Estimates, from a fitted model

Columns: ML-estimated Debye temperature [K]; ML-estimated modulus of rigidity [gigapascals]; ML-estimated ΔH_f [eV/atom]; ML-estimated atomic volume [Å³]
Al1.67Co0.33: 516 63 -0.29 15.3
LaRuGe3 [I4mm, No. 107]: 299 47.6 -0.66 19.6
VNiP: 502 99 -0.77 11.8
V0.67Nb0.33: 320 40.3 -0.09 15.3
Y5Cd24: 231 31.3 -0.27 23
HfSiNi: 437 107 -0.90 14.6
PAl2Pd5: 273 49.6 -0.81 14.2
Rb3EuSb2: 126 7.2 -0.76 44
Eu3IrO6: 342 60 -2.76 13.6
Lu2MnNiS6: 279 36.0 -1.47 19.0
Ce2Pt2Zn: 190 30.3 -0.95 22
Ir0.84Ru0.06Os0.08Fe0.02: 393 205 0.01 14.1
YbAgW4: 256 76 0.08 17.7
Y2Cu3Ge6O18: 437 44.1 -2.10 12.7
BaInGaS4: 237 19.7 -1.37 27
Ti2FeC: 535 83 -0.54 12.4
BaSn4: 179 15.9 -0.45 30
Ca3Cr2(CoS4)3: 346 32.8 -1.09 19.0
Ca6Zr2H9C10N7: 405 25.8 -0.63 12.7
Ir7B3: 295 106 -0.17 11.9
Sm2GaFe8Sn2Ir2: 288 52 -0.31 15.9
Sr(Sb3Ni)4: 258 42.6 -0.27 23
CeNi2Ga: 242 31.8 -0.51 16.9
CsSb2: 132 8.5 -0.42 43